# A fitted model's guesses for known or invented materials

Calculations on Sc3ZnGa2Cu2Ni in P4/mmm with ML-r²SCAN yield a Drude plasma energy ħΩ_p of 3.86 eV.
Calculations on glassy Ge10.3Sr10.3Zr8.8Al8.8O61.8 with ML-r²SCAN (remark: a learned potential made the glass) yield an εs of 12.0.
Calculations on PdIr7 in Fm-3m with ML-r²SCAN yield a B0 of 351 GPa.
With ML-HSE, we obtain for the (100) La3Ti3GaN6O3 surface in C2/c (from the bulk band edges) an IP of 4.83 eV.